Estimates only: a machine-learned model predicted what each named method would give, and no value below is a calculation or measurement. Some random noise has been added.

What does estimated HSE give for the binding energy (positive if they attract) (between neutral defects) of Zn-site vanadium paired with Zn-site C in zinc(II) oxide? about 0.5 eV.
The estimated HSE number for the binding energy (positive if they attract) (between neutral defects) of a complex of the Zn vacancy and a W atom occupying a Zn lattice site in indium gallium zinc oxide (InGaZnO4) (No. 10, chemically ordered alloy) is 4.5 eV.
The short answer is that the estimated HSE complex binding energy (energy cost of separating the pair) for neutral defects for a complex of N at an interstitial site and a missing As atom in B3 AlAs is 5.2 eV.
The estimated HSE functional places the binding energy (positive if they attract) (between neutral defects) for the (Pdᵢ–Fe_{Si}) defect complex in 4H-SiC at about 4.1 eV.
The value we adopt for the estimated HSE complex binding energy for neutral pair from neutral constituents (positive if bound) of an interstitial Li atom complexed with an As-for-O substitution in ceria (ceric oxide) (Fm$\bar{3}$m, #225) is 2.1 eV.
We report the estimated HSE binding energy for neutral pair from neutral constituents (isolated defects minus complex) for P at the O position complexed with As at the O position in hafnium oxide (HfO$_2$) (Pca2$_1$) as about 1.0 eV.
Evaluating the complex binding energy for neutral pair from neutral constituents (> 0 is attractive) for Cu in an interstitial position complexed with substitutional Re on the La site in A-La2O3 with estimated HSE gives 2.35 eV.
At the estimated HSE level, the E$_{b}$ for neutral pair from neutral constituents (isolated defects minus complex) for the Te$_{\mathrm{O}}$–Fe$_{\mathrm{Ge}}$ pair in rutile germanium oxide is 1.7 eV.
Our estimated HSE estimate of the binding energy (positive if they attract) (between neutral defects) for a vacancy of O next to interstitial Nb in rutile GeO2 (P42/mnm) is about 2.80 eV.
Here the E<sub>bind</sub> (neutral defects, positive means attraction) for the As<sub>C</sub>–Li<sub>i</sub> pair in 4H-SiC is given by estimated HSE as 0.4 eV.
